Surrogate-model predictions:

With ML-DFT-r2SCAN, we obtain for MgAg₂O₂ (Pnnm, #58) an electron effective mass m* of 0.56 m0. With ML-r²SCAN+rVV10, we obtain for monolayer SnS on Cu(110) a work per unit area to rigidly separate the interface of 1.42 J/m². Calculations on CoAl(110) on CeO₂(111) with ML-r²SCAN+rVV10 (remark: this method failed a lab check) yield a work of interfacial separation per unit area of 1.76 J/m². Calculations on Ag(111) on Nb-terminated NbB₂(0001) with ML-r²SCAN+rVV10 (remark: this method failed a lab check) yield a work of interfacial separation per unit area of 3.26 J/m². Calculations on Cu8Se3S3 (R-3m) with ML-HSE06+D3 yield an estimated bandgap of 0.00 eV. With an ML model of a learned potential, we obtain for a-Si₀.₅₆Y₀.₂₄Al₀.₂O₁.₁₄N₀.₄₂ a density ρ of 3.38 g/cm³. With ML-r²SCAN+rVV10, we obtain for bilayer NiI2O6 (remark: this method failed a lab check) a separation work of 0.752 J/m². Calculations on AlRh₄ (I4/m, #87) with ML-DFT-r2SCAN yield a shear elastic modulus of 111 GPa.